Q: What does ML-HSE06 + spin-orbit coupling give for the Zn0.625Mg0.375O/Ga0.8125Al0.1875N heterojunction, (0001) orientation, at the in-plane lattice constant of GaN (remark: this method failed a lab check)?
A: The valence band lineup (first layer measured from the second layer) is -0.1 eV.